ML estimates for known or invented materials

Q: What does ML-PBE0 give for zinc metavanadate (C2/m)?
A: The total (electronic + ionic) dielectric constant is 18.8.

Task: estimate the ML-r2SCAN result for Li2NbHO4 (P-4m2) (300 K).
Answer: kL (no isotope scattering) 7.5 W/m-K

Task: estimate the ML-HSE06 result for SrCuAs2O7 (P21/c).
Answer: clamped-ion dielectric permittivity ε(∞) 3.06

Task: estimate the ML-r²SCAN+rVV10 result for TlLiBaBr6 (thallium lithium barium bromide) (P312).
Answer: me* 0.74 m_e

Q: What does ML-r²SCAN+U+rVV10 give for Rb2NaTiCl6 (C2/m)?
A: The estimated band gap is 1.69 eV.

Q: What does ML-r²SCAN+D3 give for glassy Si0.09Sb0.1Se0.49S0.32 (remark: a learned potential made the glass)?
A: The energy of formation per atom is -0.13 eV per atom.

Q: What does ML-r2SCAN give for Va_{Ga}^{0} in Fe-Ga-Al compound Fe2GaAl (Cmmm) (Ga-rich limit)?
A: The energy of formation is 1.68 eV.

Task: estimate the ML-r2SCAN result for Ru and Ca on each other's sites in Ca5Ru19P12 (Pmna) (charge: 0).
Answer: formation energy of a pair of neighbouring anti-site defects 2.95 eV

Q: What does ML-r2SCAN give for glassy Si0.72Ta0.28O2.14 (remark: a learned potential made the glass)?
A: The energy of formation per atom is -2.92 eV per atom.

Q: What does ML-r²SCAN+U on a learned potential's paths give for C diffusion via vacancies in RbFe(CO3)(SeO3) (R3) (ion charge: 2, path: the easiest)?
A: The migration barrier is 1.90 eV.

Task: estimate the ML-HSE06 result for AgZn2(PO4)2 (I4cm).
Answer: estimated band gap 2.16 eV

Task: estimate the ML-r2SCAN result for hafnyl nitrate (101) (P21).
Answer: valence band maximum below the vacuum level 8.47 eV

Task: estimate the ML-r2SCAN result for bismuth stannate (P21/m).
Answer: direction-averaged phonon thermal conductivity of the isotopically pure crystal at 300 K from the Boltzmann transport equation with r2SCAN 1.86 W/m-K

Task: estimate the ML-r²SCAN+rVV10 result for AsSeBr (P21/m).
Answer: estimated band gap 1.26 eV

Q: What does ML-r²SCAN+rVV10 with HSE06 band edges give for P3221 SiO2(10-10) on P-3m1 CaMg2N2(10-11), fit 3?
A: The ΔEv (SiO2 relative to CaMg2N2) is -3.43 eV.

Q: What does ML-r²SCAN+rVV10 give for 58.7Al2O3–41.3BaO glass (mol%) (remark: a learned potential made the glass)?
A: The Young modulus is 83 GPa.

Q: What does ML-r²SCAN+rVV10 give for Cd7Si6Te6Cl6O24 (P-3)?
A: The compression modulus is 47.9 GPa.

Q: What does ML-r²SCAN+rVV10 give for Sb(0001) deposited on cuprite-type Cu2O(111) (remark: this method failed a lab check)?
A: The reversible work per unit area to separate the interface into two free surfaces is 0.77 J m⁻².

Task: estimate the ML-r²SCAN and r²SCAN+rVV10 result for LiYSe2 (R-3m).
Answer: clamped-ion dielectric permittivity ε(∞) 6.01

Q: What does ML-r2SCAN give for Ca6La3Al9GaN17 (P21/m)?
A: The estimated band gap is 2.24 eV.

Task: estimate the ML-HSE06 result for BaMo6Te4Y4 (P1).
Answer: estimated band gap 0.00 eV

Q: What does ML-r2SCAN give for (Dy,Ta)Ox-inserted amorphous SiO2/HfO2 (inserted cations: 75% Dy, 25% Ta) (remark: a learned potential made the glass; this method failed a lab check; the HfO2 is largely crystalline)?
A: The ΔVth is -0.268 V.

Task: estimate the ML-r²SCAN+rVV10 with HSE06 band edges result for a FeAl3Si2(001) (Pbcn) contact on BaSiO3(001) (P212121) (remark: this method failed a lab check).
Answer: Schottky barrier height for electrons 1.03 eV

Q: What does ML-HSE06 give for As on S's site in NbS3 (P21/c) (remark: further charges may be stable)?
A: The (0/-1) defect level above the top of the valence band is 0.95 eV.

Task: estimate the ML-r2SCAN result for Mn10ZnAs6Au31 (P4/mmm).
Answer: formation energy from the elements -0.16 eV per atom

Task: estimate the ML model of the study of adsorption in HSE06 (starting from r²SCAN's structures) result for the (110) surface plane of Nb-W compound NbW3 (P4/mmm).
Answer: adsorption energy E_ads of Cl at the HSE06 level -2.17 eV

Task: estimate the ML-HSE06+D3 result for SnHSF (P21/m).
Answer: estimated band gap 2.84 eV

Task: estimate the ML-HSE06 result for Sc5SiSe5 (C2/m).
Answer: estimated band gap 0.00 eV

Task: estimate the ML-r²SCAN+rVV10 with HSE06 band edges result for In(101) deposited on rock salt-type KBr(110).
Answer: Schottky barrier height for electrons 2.18 eV

Q: What does ML-r2SCAN give for the (101) surface plane of HfCuBr (hafnium copper bromide) (P4/nmm)?
A: The work function φ is 4.03 eV.

Task: estimate the ML-PBEsol result for Al4SnGe3O14 (Fmm2).
Answer: compression modulus 211 GPa

Q: What does ML-PBEsol give for the (100) surface plane of Ca-Pd-In compound Ca2Pd2In (Immm)?
A: The work function φ is 2.84 eV.